These calculated values have been blurred a little, so none is exact

monoclinic HfO2, Cu at an interstitial site immediately neighbouring one Sr atom in place of a host Hf atom by approximate HSE06 (remark: the host may rearrange around Sr_Hf–Cu_i(-3)) => position of the -1/-3 level above the VBM 5.69 eV
2H-MoS2, substitutional W on the Mo site as a nearest neighbour of F substituting for S by approximate HSE06 => transition level above valence band (+1/0) 0.24 eV
InGaZnO4 (space group P2/m), nearest-neighbour configuration of a single Li atom replacing Zn and a vacant O site, an ordered alloy by approximate HSE06 => +1/-1 ionization level above the VBM 2.82 eV
rhombohedral LaAlO3 (space group R-3c), Mg_Al substitutional defect directly beside a single Sr atom replacing La by approximate HSE06 (remark: the host may rearrange around Mg_Al–Sr_La(+1)) => transition level above valence band (+1/0) 0.48 eV
beta-Ga2O3 (space group C2/m), N substituting for O in the first coordination shell of the Ga interstitial by approximate HSE06 => transition level above valence band (+2/0) 4.11 eV
HfZrO4 (space group Pc), La at a Zr site next to an O vacancy, an ordered alloy by approximate HSE06 => E(+1/0) − E_VBM 4.04 eV
rutile GeO2, N in place of one O atom by approximate HSE06 (remark: the host may rearrange around N_O(+4)) => (+4/0) level measured from the valence band maximum 0.42 eV
alpha-Al2O3 (space group R-3c), complex of yttrium replacing an aluminum atom and a vacancy on the aluminum site by approximate HSE06 (remark: Y_Al–v_Al can rearrange into a lower defect) => thermodynamic charge transition level (0/-1) from the valence band 1.09 eV
β-Si3N4, substitutional B on the Si site and substitutional P on the Si site side by side by approximate HSE06 => ε(+1/0) referenced to the valence band edge 0.28 eV
4H-SiC, N on the C sublattice directly beside one Be atom in place of a host Si atom by approximate HSE06 => transition level above valence band (0/-1) 0.46 eV
diamond cubic Si (space group Fd-3m), Al_Si-In_Si pair by approximate HSE06 => -1/-2 thermodynamic level (from VBM) 1.34 eV
wurtzite GaN (space group P63mc), Li atom occupying a Ga site beside a B atom occupying a Ga site by approximate HSE06 (remark: the host may rearrange around B_Ga–Li_Ga(+2); the host may rearrange around B_Ga–Li_Ga(+1)) => +2/+1 level, VBM-referenced 0.38 eV